ML-r2SCAN+rVV10 gives non-crystalline Y$_2$O$_3$/La$_2$O$_3$-doped TeO$_2$ (12.1 mol% Y$_2$O$_3$ and 2.9 mol% La$_2$O$_3$) (remark: a learned potential made the glass) a Young's modulus E of 48 GPa.

ML-r2SCAN+rVV10 predicts that amorphous Hf74Nb26 oxide (remark: a learned potential made the glass) has a Young's modulus E of 130 GPa.